Machine-learning estimates for real and hypothetical materials (not simulated directly)

Task: estimate the ML-HSE06 with spin-orbit coupling result for Ba3Ag5 (space group Cmcm).
Answer: predicted E_gap 0.00 eV

Q: What does ML-PBEsol give for SrCaAu3 intermetallic (space group Cmcm)?
A: The electron-phonon resistivity at 300 K is 17.1 μΩ-cm.

Q: What does ML-HSE06 give for C9H21BrF3N3Si (space group R3c)?
A: The predicted E_gap is 6.31 eV.

Q: What does ML-HSE06 with spin–orbit coupling give for the junction between In0.875Al0.125As and Al0.9375Ga0.0625As0.3125Sb0.6875 (substrate: InAs(001)) (remark: this method failed a lab check)?
A: The valence band lineup (In0.875Al0.125As measured from Al0.9375Ga0.0625As0.3125Sb0.6875) is -0.16 eV.

Task: estimate the ML-HSE06 result for MgGe4V2O12 (space group P1).
Answer: predicted E_gap 3.21 eV

Q: What does ML-r2SCAN give for a dilute Hf impurity in nickel (space group Pm-3n)?
A: The solution energy relative to the elemental solute is -1.07 eV.

Q: What does ML-r2SCAN give for VAsO4 (space group P21/c)?
A: The bulk elastic modulus is 100 GPa.

Q: What does ML-r2SCAN give for melt-quenched amorphous Y0.45Si0.31Ti0.24O1.497N0.185 (remark: a learned potential made the glass)?
A: The formation energy is -3.15 eV atom⁻¹.

Q: What does ML-r2SCAN+rVV10 give for melt-quenched amorphous (ZrO2)0.737(Ta2O5)0.117(WO3)0.145 (remark: a learned potential made the glass)?
A: The modulus of elasticity is 109 GPa.

Q: What does ML-r2SCAN give for the (001) surface of magnesium manganese ruthenium nitride Mg2MnRuN4 (space group I-4m2)?
A: The work function φ is 3.82 eV.

Q: What does ML-r2SCAN+rVV10 with HSE06 band edges give for Co(0001) on CuAlO2(01−12) (delafossite structure)?
A: The n-type Schottky barrier is 1.79 eV.

Task: estimate the ML-r2SCAN+rVV10 with HSE06 band edges result for rhombohedral LaCuO2(01-12) covered by tetragonal V8N(100) (remark: this method failed a lab check).
Answer: n-type Schottky barrier 1.20 eV

Task: estimate the ML-r2SCAN with HSE06 band edges result for F_{O} in sodium strontium bismuth oxide NaSr2BiO (space group P4/mmm) (in the growth regime where the defect forms most readily) (remark: further charges may be stable).
Answer: formation energy for EF in the middle of the band gap -0.18 eV

Task: estimate the ML-r2SCAN result for scandium sesquitelluride (space group C2/m).
Answer: electronic dielectric constant 11.5

Task: estimate the ML-HSE06 result for the (110) Nb2LiPS10 surface (space group C2/c) (from the bulk band edges).
Answer: VBM depth below vacuum 5.97 eV

Task: estimate the ML-r2SCAN+rVV10 result for monolayer ZrS3 in contact with ZrSiTe.
Answer: ideal work of separation (unrelaxed) 0.28 J m⁻²

Q: What does ML-r2SCAN+rVV10 with HSE06 band edges give for the trigonal Se(10-10)/monoclinic Ba3P14(10-1) interface?
A: The valence band lineup (Se measured from Ba3P14) is 0.30 eV.

Task: estimate the ML-r2SCAN result for the (201) Al6KCsO4N4 surface (space group C222).
Answer: E_surf 1.41 J m⁻²

Task: estimate the ML-r2SCAN result for Va_{F}[0] in magnesium fluoride Mg2F (space group P-3m1) (μ_F at the F-rich limit).
Answer: ΔEf 5.18 eV

Q: What does ML-r2SCAN give for the lanthanum yttrium indium nitride LaY2InN (space group P4/mmm)?
A: The electron-phonon resistivity at 300 K is 34.9 μΩ-cm.

Q: What does ML-PBEsol give for VCu3P2 (space group P21/m)?
A: The modulus of rigidity is 58 GPa.

Task: estimate the ML-r2SCAN result for the (001) SrSb2Se4 surface (space group P21/c).
Answer: E_surf 0.22 J m⁻²

Q: What does ML-r2SCAN give for BaHfSi2O7 (space group C2)?
A: The CBM effective mass is 0.75 m_0.

Task: estimate the ML-HSE06 with spin–orbit coupling result for the junction between In0.125Al0.3125Ga0.5625N and Al0.3125Ga0.6875N (substrate: GaN(10−10)) (remark: this method failed a lab check).
Answer: conduction band lineup (Al0.3125Ga0.6875N measured from In0.125Al0.3125Ga0.5625N) 0.33 eV